Predictions of a model fitted to DFT (not simulated directly):

ML-r2SCAN meta-GGA predicts that the (201) surface of Hf4Ga2N (space group Pbam) has a surface energy of 1.96 J/m². ML-r2SCAN+rVV10 gives a CrB-type NiB(010)/cubic AcH2(111) stack (remark: this method failed a lab check) a work of separation of 2.12 J/m². ML-r2SCAN+U gives Sr6MnInB6O18 (space group P-1) a bulk modulus of 95 GPa. ML-r2SCAN+rVV10 predicts that ZrS3 monolayer/Pb(111) has a unrelaxed work of separation of 0.42 J/m². ML-HSE06 hybrid DFT gives AlBa2GeP (space group Cmc21) a formation energy of -0.81 eV per atom. ML-DD-RSH-CAM gives a substitutional P impurity at the Ge site in Si3SnGe2As6 (space group Pm) (remark: further charges may be stable) a transition level above valence band (0/-1) of 1.01 eV. ML-r2SCAN with hybrid band edges predicts that the a-Nb0.6Hf0.4O1.67N0.42–4H-SiC interface (remark: a learned potential made the glass; this method failed a lab check) has an electron barrier of -0.58 eV. ML-HSE06 on a learned potential's paths predicts that O vacancy migration in gallium(III) oxide (space group R-3c) (ion charge: -2, path: the easiest) has a migration barrier of 1.42 eV. ML-r2SCAN meta-GGA predicts that copper orthoborate (space group C2/m) (at 300 K) has an isotopically pure lattice thermal conductivity of 5.1 W/(m K). ML-r2SCAN+rVV10 with HSE06 band edges predicts that the Cu3Au(111)/Nb2O5(100) interface has an electron barrier of 0.33 eV. ML-r2SCAN+U gives a (0001)-oriented surface of WPtBaO6 (space group P312) (from the bulk band edges) an ionization energy of 3.44 eV. ML-r2SCAN meta-GGA predicts that MnNaRb2H6 (space group Fm-3m) has a predicted band gap of 0.14 eV. ML-DFT (PBEsol) predicts that Ga3Co2Fe (space group P4/mmm) has a shear modulus of 102 GPa. ML-r2SCAN with hybrid band edges predicts that the a-Al2Sm2O5–4H-SiC interface (remark: a learned potential made the glass; this method failed a lab check; 4f levels left out) has an electron barrier of 0.53 eV. ML-r2SCAN with HSE06 band edges predicts that Nb on Ti's site in TiO2 (space group Pbca) (remark: further charges may be stable) has a transition level above valence band (+1/0) of 3.70 eV. ML-r2SCAN+rVV10 predicts that C20H22F6Se2Sb (space group P-1) has a predicted band gap of 1.22 eV. ML-DFT-LDA gives Rh5Sn2In2Mg7 (space group P4mm) a bulk modulus of 88 GPa. ML-r2SCAN+rVV10 predicts that a cubic Co2MnSi(110)/cubic Tm2O3(110) stack (remark: this method failed a lab check) has a work of separation of 1.36 J/m². ML-r2SCAN meta-GGA gives Nb2Ge (space group P21/m) a predicted band gap of 0.00 eV. ML-r2SCAN+rVV10 gives amorphous SiO2-Nb2O5-ZrO2-B2O3 (17.2 mol% ZrO2, 15.3 mol% Nb2O5 and 7.4 mol% B2O3, balance SiO2) (remark: a learned potential made the glass) a Young's modulus of 60 GPa. ML-r2SCAN meta-GGA gives S in Au at 400 K a free energy of segregation to grain boundaries of -0.72 eV. ML-r2SCAN+rVV10 with HSE06 band edges gives Li on Mg's site in LaMg3Bi3 (space group R-3) (remark: further charges may be stable) a transition level above valence band (0/-1) of 0.00 eV. an ML model of a dielectric-dependent hybrid + SOC predicts that the LaAlxSc1−xO3 (x = 0.75)/KxAg1−xNbO3 (x = 0.5) heterojunction, (001) orientation, at the in-plane lattice constant of Ca0.5Pb0.5Sn0.5Ti0.5O3 (remark: this method failed a lab check) has a hole barrier from the first layer into the second of -0.42 eV. ML-r2SCAN+rVV10 predicts that bilayer InGeTe3 (remark: this method failed a lab check) has a work of separation of 0.264 J/m². ML-r2SCAN meta-GGA predicts that AlMg2La (space group I41/amd) has a shear modulus of 30.5 GPa. ML-r2SCAN+rVV10 with HSE06 band edges gives BiOI monolayer/Pd(100) (remark: this method failed a lab check) an electron barrier of -0.24 eV. ML-r2SCAN+rVV10 predicts that amorphous B2O3-Y2O3 (34 mol% Y2O3, balance B2O3) (remark: a learned potential made the glass) has a Young's modulus of 79 GPa. ML-r2SCAN meta-GGA gives amorphous Y2O3-ZrO2-MgO-TiO2 (29 mol% Y2O3, 25.8 mol% MgO and 12.9 mol% TiO2, balance ZrO2) (remark: a learned potential made the glass) a static dielectric constant of 19.7. ML-RPBE gives a (10-12)-oriented surface of Sn4Pt3Mn (space group P63/mmc) an adsorption energy of S by RPBE of -0.61 eV. ML-r2SCAN with HSE06's shift gives amorphous Y2O3-Nb2O5 (44 mol% Nb2O5, balance Y2O3) (remark: a learned potential made the glass; this method failed a lab check) a predicted Tauc gap of 4.53 eV. ML-HSE06 hybrid DFT predicts that thoria (space group Fm-3m) has a predicted band gap of 6.14 eV. ML-HSE06 + SOC predicts that the InxGa1−xP (x = 0.5)/InAs heterojunction, (001) orientation, at the in-plane lattice constant of GaAs (remark: this method failed a lab check) has an electron barrier from the first layer into the second of -0.78 eV.